Output of a DFT surrogate for possibly hypothetical materials:

Sr<sub>2</sub>PtIn<sub>6</sub> (space group P-3m1) was studied in ML-r2SCAN, where its cohesive energy equals 3.2 eV per atom.
Within ML-r2SCAN, Sc2Pd6As3 (space group P-62m) is found to have a cohesive energy of 4.4 eV per atom.
Within ML-r2SCAN, Y<sub>2</sub>CoPdGa (space group Imm2) is found to have a cohesive energy of 4.6 eV per atom.
Mg<sub>2</sub>Pd<sub>3</sub>Cu (space group P-3m1) was studied in ML-r2SCAN, where its cohesive energy equals 3.8 eV per atom.